{"compound": "PbCoGeO4", "space_group": "P6_3", "method": "ML-r2SCAN+U", "highest longitudinal phonon frequency at gamma [cm-1]": 820}